Approximate values: calculated results with some random noise added.

Approximate HSE06 predicts the binding energy (positive if they attract) (between neutral defects) for the Zr-O pair (Zr_La–O_i) in hexagonal lanthanum oxide (remark: a level of Zr_La(0) may be missing) to be 2.55 eV.
Entry for the F-Si pair (FO–SiZr) in monoclinic zirconia: approximate HSE06 binding energy (positive if they attract) (between neutral defects) = 0.68 eV.
The work of separation for Pm-3n Nb3Sn(100) on Pm-3n W(100), according to approximate r²SCAN+rVV10, is 6.7 J/m².
For Mg migration by the vacancy mechanism in BeO (P63mc, wurtzite, on Be's site, paired with a vacancy of Be, charge -2), the approximate r²SCAN top of the highest hop in which the guest moves is 0.52 eV.
